ML-r²SCAN+rVV10 gives Hf2Ti3Sb3Te6 (Pca21) an enthalpy of formation of -0.72 eV/atom.
ML-r2SCAN predicts that a-SiO₂/(Eu,Y)Ox/a-HfO₂ (Eu:Y = 50:50 in the interlayer) (remark: a learned potential made the glass; this method failed a lab check; the HfO2 is largely crystalline) has a Vth shift of -0.417 V.
ML-r²SCAN+rVV10 gives CsLiAgCl₃ (#63) an electron effective mass of 0.49 mₑ.
ML-r2SCAN gives Ca₇NbSi₄Ge₄N₁₃ (#2) a B0 of 113 GPa.
ML-HSE06 with spin–orbit coupling predicts that HgMgS (43.75% Hg)/InAlAs (25% In) on Ge(110) (remark: this method failed a lab check) has an Ev(Hg₀.₄₃₇₅Mg₀.₅₆₂₅S) - Ev(In₀.₂₅Al₀.₇₅As) of -1.23 eV.
ML-r2SCAN predicts that hydrogen in cobalt at 700 K has a segregation free energy at grain boundaries (ΔF_seg) of -0.21 eV.
ML-r²SCAN with HSE06 band edges gives a N dopant on a Se site in LaCuOSe (#129) (remark: further charges may be stable) an ε(-/0) − Ev of 0.72 eV.
ML-HSE06 gives N on S's site in Ge2SeS (P21/m) (remark: further charges may be stable) an ε(-/0) − Ev of 0.19 eV.